Formula & Space group & Theory & Bulk modulus [GPa] \\
\hline
tetragonal AlFe12As16Pt3 & I-4m2, no. 119 & ML-r2SCAN meta-GGA & 95 \\